the PbBrF(001)/GeSb$_2$Te$_4$(0001) interface, lattice match 2 was studied in ML-r2SCAN+rVV10 (remark: this method failed a lab check), where its W$_{sep}$ equals 0.23 J/m².